Rough figures, taken from calculations and perturbed at random.

For reference, the approximate r2SCAN+rVV10 with HSE06 band edges valence offset (film less substrate) for P31c Ge3N4(10-10) on F-43m GaAs(110) is about -0.93 eV.
Method: approximate r2SCAN+rVV10 with HSE06 band edges; property: valence offset (film less substrate); structure: rhombohedral KPrS2(0001)/tetragonal Bi2O2Te(112) (remark: 4f levels left out); value: -0.90 eV.
For R3m InSe(0001) on Pnma SrV2O6(001), the valence offset (film less substrate) at the approximate r2SCAN+rVV10 with HSE06 band edges level of theory is 2.6 eV.
Going by approximate r2SCAN+rVV10 with HSE06 band edges, the valence offset (film less substrate) for I-42d CdSiAs2(110) on R-3m NaYS2(0001) should be -0.39 eV.
With exchange and correlation described by approximate r2SCAN+rVV10 with HSE06 band edges, the valence offset (film less substrate) for P-4m2 InGaP2(112) [zincblende (110)] on Pmc21 AlGaN2(100) [wurtzite (11-20)] is 1.6 eV.
The approximate r2SCAN+rVV10 with HSE06 band edges value of the valence offset (film less substrate) for cubic GeTe(111)/orthorhombic Cu2MgSiS4(010) is 1.65 eV.
The approximate r2SCAN+rVV10 with HSE06 band edges result for the valence offset (film less substrate) of rhombohedral InF3(01-12)/trigonal MgAl2C2(0001) is about -5.59 eV.
Approximate r2SCAN+rVV10 with HSE06 band edges | P63/mmc MoSe2(0001) on R-3m CdCN2(01-12) | valence offset (film less substrate) | 0.1 eV
In approximate r2SCAN+rVV10 with HSE06 band edges, the valence offset (film less substrate) associated with Pnma GeSe(100) on Fdd2 Sr3P4(010) is 0.14 eV.
Question: For rhombohedral CaCN2(11-20)/tetragonal AgInSe2(101), what is the valence offset (film less substrate) in approximate r2SCAN+rVV10 with HSE06 band edges? Answer: about -1.56 eV.
According to approximate r2SCAN+rVV10 with HSE06 band edges, the valence offset (film less substrate) for P-3m1 CaO2H2(0001) on F-43m YNiBi(110) equals about -5.69 eV.
Method: approximate r2SCAN+rVV10 with HSE06 band edges; property: valence offset (film less substrate); structure: I4/mmm Ba3In2O6(001) on Pm-3m ScF3(100); value: about 3.6 eV.
This section concerns R-3m Sr2NBr(10-14) on Pm-3m ScF3(110), whose valence offset (film less substrate) in approximate r2SCAN+rVV10 with HSE06 band edges is about 5.86 eV.
The approximate r2SCAN+rVV10 with HSE06 band edges result for the valence offset (film less substrate) of cubic KTaO3(110)/rhombohedral RbLuSe2(11-20) is about -3.36 eV.
In this work, the valence offset (film less substrate) for tetragonal TlSe(211)/orthorhombic Sc2Te3(001) at the approximate r2SCAN+rVV10 with HSE06 band edges level is -0.3 eV.
